ordered CaTe0.5S0.5 (space group R3m), sulfur self-interstitial (S_i)
functional: ML-r2SCAN+rVV10 with HSE06 band edges
remark: further charges may be stable
transition level above valence band (0/-1): 1.68 eV